non-crystalline Ti₀.₅₁Si₀.₄Ta₀.₀₉O₁.₆₄₄N₀.₂₆₈ / an ML model of a learned potential / volumetric mass density: 3.8 g/cm3
Ba₄SbP₂ (I-42d, no. 122) / ML-r²SCAN+rVV10 / B_0: 33 GPa